Estimates for ideal, clean interfaces

Pt2Si3(0001) (P63/mmc)/GeTe(11-20) (R3m) was studied in ML-r2SCAN+rVV10 (remark: this method failed a lab check: work of separation), where its work of separation per unit area equals 1.4 J/m². Within ML-r2SCAN+rVV10, Pm-3m LiTl(111) on Pm-3m TiTc(110) is found to have a work of separation per unit area of 2.1 J/m².